{"formula": "amorphous SiO2/HfO2 with an oxide layer of V", "xc": "ML-r2SCAN", "remark": "a learned potential made the glass; this method failed a lab check; the HfO2 is largely crystalline", "threshold voltage shift ΔVth [V]": -0.233}
{"formula": "amorphous SiO2/HfO2 interface modified by an oxide layer of 75 at.% Sn and 25 at.% Pa on a cation basis", "xc": "ML-r2SCAN", "remark": "a learned potential made the glass; this method failed a lab check; the HfO2 is largely crystalline", "threshold voltage shift ΔVth [V]": -0.085}
{"formula": "amorphous SiO2/HfO2 with an oxide layer of 75% Y and 25% Hf", "xc": "ML-r2SCAN", "remark": "a learned potential made the glass; this method failed a lab check; the HfO2 is largely crystalline", "threshold voltage shift ΔVth [V]": -0.316}
{"formula": "amorphous SiO2/HfO2 interface modified by an oxide layer of 75 at.% La and 25 at.% Li on a cation basis", "xc": "ML-r2SCAN", "remark": "a learned potential made the glass; this method failed a lab check; the HfO2 is largely crystalline", "threshold voltage shift ΔVth [V]": -0.745}
{"formula": "amorphous SiO2/HfO2 interface modified by an oxide layer of 75 at.% Ag and 25 at.% Ga on a cation basis", "xc": "ML-r2SCAN", "remark": "a learned potential made the glass; this method failed a lab check; the HfO2 is largely crystalline", "threshold voltage shift ΔVth [V]": -0.795}
{"formula": "amorphous SiO2/HfO2 with an oxide layer of 50% Ba and 50% U", "xc": "ML-r2SCAN", "remark": "a learned potential made the glass; this method failed a lab check; the HfO2 is largely crystalline", "threshold voltage shift ΔVth [V]": -0.599}
{"formula": "amorphous SiO2/HfO2 with an oxide layer of 75% Zr and 25% Te", "xc": "ML-r2SCAN", "remark": "a learned potential made the glass; this method failed a lab check; the HfO2 is largely crystalline", "threshold voltage shift ΔVth [V]": -0.308}
{"formula": "a-SiO2/a-HfO2 (Sr oxide layer, 3.6×10¹⁴ cations cm⁻²)", "xc": "ML-r2SCAN", "remark": "a learned potential made the glass; this method failed a lab check; the HfO2 is largely crystalline", "threshold voltage shift ΔVth [V]": -1.148}
{"formula": "amorphous SiO2/HfO2 with a mixed-oxide dipole layer (50% Ge, 50% Zr, 10.9×10¹⁴ cations/cm²)", "xc": "ML-r2SCAN", "remark": "a learned potential made the glass; this method failed a lab check; the HfO2 is largely crystalline", "threshold voltage shift ΔVth [V]": -0.083}
{"formula": "amorphous SiO2/HfO2 interface modified by an oxide layer of 75 at.% Li and 25 at.% Sc on a cation basis", "xc": "ML-r2SCAN", "remark": "a learned potential made the glass; this method failed a lab check; the HfO2 is largely crystalline", "threshold voltage shift ΔVth [V]": -0.715}
{"formula": "amorphous SiO2/HfO2 interface modified by an oxide layer of 50 at.% Cs and 50 at.% Zr on a cation basis", "xc": "ML-r2SCAN", "remark": "a learned potential made the glass; this method failed a lab check; the HfO2 is largely crystalline", "threshold voltage shift ΔVth [V]": -1.140}
{"formula": "amorphous SiO2/HfO2 interface modified by an oxide layer of 75 at.% Gd and 25 at.% Be on a cation basis", "xc": "ML-r2SCAN", "remark": "a learned potential made the glass; this method failed a lab check; the HfO2 is largely crystalline", "threshold voltage shift ΔVth [V]": -0.352}
{"formula": "amorphous SiO2/HfO2 interface modified by an oxide layer of 75 at.% C and 25 at.% La on a cation basis", "xc": "ML-r2SCAN", "remark": "a learned potential made the glass; this method failed a lab check; the HfO2 is largely crystalline", "threshold voltage shift ΔVth [V]": -0.660}
{"formula": "amorphous SiO2/HfO2 interface modified by an oxide layer of 75 at.% Ba and 25 at.% In on a cation basis", "xc": "ML-r2SCAN", "remark": "a learned potential made the glass; this method failed a lab check; the HfO2 is largely crystalline", "threshold voltage shift ΔVth [V]": -1.149}
{"formula": "amorphous SiO2/HfO2 interface modified by an oxide layer of 75 at.% Ta and 25 at.% B on a cation basis", "xc": "ML-r2SCAN", "remark": "a learned potential made the glass; this method failed a lab check; the HfO2 is largely crystalline", "threshold voltage shift ΔVth [V]": -0.211}
{"formula": "amorphous SiO2/HfO2 interface modified by an oxide layer of 50 at.% Be and 50 at.% W on a cation basis", "xc": "ML-r2SCAN", "remark": "a learned potential made the glass; this method failed a lab check; the HfO2 is largely crystalline", "threshold voltage shift ΔVth [V]": 0.010}
{"formula": "a-SiO2/a-HfO2 (Ta oxide layer, 10.9×10¹⁴ cations cm⁻²)", "xc": "ML-r2SCAN", "remark": "a learned potential made the glass; this method failed a lab check; the HfO2 is largely crystalline", "threshold voltage shift ΔVth [V]": -0.220}
{"formula": "amorphous SiO2/HfO2 interface modified by an oxide layer of 75 at.% Li and 25 at.% Ti on a cation basis", "xc": "ML-r2SCAN", "remark": "a learned potential made the glass; this method failed a lab check; the HfO2 is largely crystalline", "threshold voltage shift ΔVth [V]": -0.780}
{"formula": "amorphous SiO2/HfO2 with an oxide layer of 75% Dy and 25% Lu", "xc": "ML-r2SCAN", "remark": "a learned potential made the glass; this method failed a lab check; the HfO2 is largely crystalline", "threshold voltage shift ΔVth [V]": -0.346}
{"formula": "amorphous SiO2/HfO2 interface modified by an oxide layer of 50 at.% Be and 50 at.% U on a cation basis", "xc": "ML-r2SCAN", "remark": "a learned potential made the glass; this method failed a lab check; the HfO2 is largely crystalline", "threshold voltage shift ΔVth [V]": -0.057}
{"formula": "amorphous SiO2/HfO2 stack with a layer of bismuth oxide", "xc": "ML-r2SCAN", "remark": "a learned potential made the glass; this method failed a lab check; the HfO2 is largely crystalline", "threshold voltage shift ΔVth [V]": -0.719}
{"formula": "amorphous SiO2/HfO2 interface modified by an oxide layer of 50 at.% Y and 50 at.% V on a cation basis", "xc": "ML-r2SCAN", "remark": "a learned potential made the glass; this method failed a lab check; the HfO2 is largely crystalline", "threshold voltage shift ΔVth [V]": -0.239}
{"formula": "amorphous SiO2/HfO2 with an oxide layer of 75% Ce and 25% Ga", "xc": "ML-r2SCAN", "remark": "a learned potential made the glass; this method failed a lab check; the HfO2 is largely crystalline", "threshold voltage shift ΔVth [V]": -0.407}
{"formula": "amorphous SiO2/HfO2 with a mixed-oxide dipole layer (50% Ba, 50% Zr, 10.9×10¹⁴ cations/cm²)", "xc": "ML-r2SCAN", "remark": "a learned potential made the glass; this method failed a lab check; the HfO2 is largely crystalline", "threshold voltage shift ΔVth [V]": -0.860}